# Learned estimates of DFT results for possibly hypothetical materials

We ran ML-r²SCAN on SnCoZr [P-62m] and found that its largest magnetic moment from the spin density integrated over an atomic sphere is 1.2 Bohr magnetons.